Output of a DFT surrogate for real and hypothetical materials (not simulated directly)

Q: What does ML-r²SCAN+rVV10 with HSE06 band edges give for gallium(010) deposited on indium oxide (0001) (corundum type)?
A: The electron injection barrier is -0.58 eV.

Task: estimate the ML-r²SCAN+rVV10 with HSE06 band edges result for Ni(001) on MgWO4(010) (wolframite structure).
Answer: electron injection barrier 0.74 eV

Task: estimate the ML-r²SCAN+rVV10 with HSE06 band edges result for osmium(0001) deposited on Al-ended γ-LiAlO2-structured lithium aluminate (101).
Answer: electron injection barrier 3.43 eV

Task: estimate the ML-r²SCAN+rVV10 with HSE06 band edges result for lead(111) deposited on rock salt-structured sodium fluoride (110).
Answer: electron injection barrier 3.46 eV

Task: estimate the ML-r²SCAN+rVV10 with HSE06 band edges result for copper(111) deposited on rock salt-structured lithium chloride (001).
Answer: electron injection barrier 4.09 eV

Q: What does ML-r²SCAN+rVV10 with HSE06 band edges give for Cu3Au(111) deposited on Mg-ended cubic perovskite-structured potassium magnesium fluoride (001)?
A: The electron injection barrier is 4.85 eV.

Task: estimate the ML-r²SCAN+rVV10 with HSE06 band edges result for CoAl(110) on ZnF2(110) (rutile structure).
Answer: electron injection barrier 1.40 eV

Task: estimate the ML-r²SCAN+rVV10 with HSE06 band edges result for lead(001) deposited on rhombohedral trifluoride-structured aluminum fluoride (10−10).
Answer: electron injection barrier 1.67 eV